Estimates for ideal, clean interfaces

With ML-r²SCAN+rVV10, we obtain for L21 Co$_2$FeAl(110) on fcc Rh(110) a work of separation of 4.32 J/m².
With ML-r²SCAN+rVV10, we obtain for tetragonal Mn$_2$Au(001) on TaN(10$\bar{1}$0) [P$\bar{6}$m2] a work of separation of 2.71 J/m².
With ML-r²SCAN+rVV10, we obtain for a NiAl(110) coating on rhombohedral trifluoride-type AlF$_3$(10$\bar{1}$0) (remark: this method failed a lab check: a work of adhesion's change between two substrates) a work of separation of 0.26 J/m².
Calculations on orthorhombic Nb$_3$B$_4$(001) on rhombohedral KNdS$_2$(0001) with ML-r²SCAN+rVV10 (remark: this method failed a lab check: work of separation) yield a work of separation of 0.44 J/m².